Formula & Space group & Theory & Incompressibility [GPa] \\
\hline
orthorhombic TbInZrS$_5$ & #62 & ML-DFT-r2SCAN & 81 \\
trigonal MnGeO$_3$(TeO$_3$) & #143 & ML-r2SCAN+U & 110 \\
orthorhombic Sr$_6$In$_5$Sn & #51 & ML-DFT-r2SCAN & 30.7 \\
triclinic CaTi$_2$Ni$_2$In$_3$ & #1 & ML-DFT-r2SCAN & 87 \\
triclinic La$_2$HfSiN$_2$O$_4$ & #1 & ML-DFT-r2SCAN & 152 \\
monoclinic LiHf$_3$HgAu & #8 & ML-DFT-r2SCAN & 105 \\
rhombohedral TbTeCN & #160 & ML-DFT-r2SCAN & 35.3 \\
Ba2LaSe3 & P-3m1 & ML-r2SCAN+rVV10 & 50.6 \\
monoclinic AgCu$_3$Sb$_2$ & #12 & ML-DFT-r2SCAN & 84 \\
rhombohedral BIr$_5$Pt$_3$ & #166 & ML-DFT-r2SCAN & 309 \\
tetragonal InCrF$_4$ & #140 & ML-r2SCAN+U & 59 \\
hexagonal Cr$_3$W$_2$SO$_{18}$ & #176 & ML-r2SCAN+rVV10 & 29.4 \\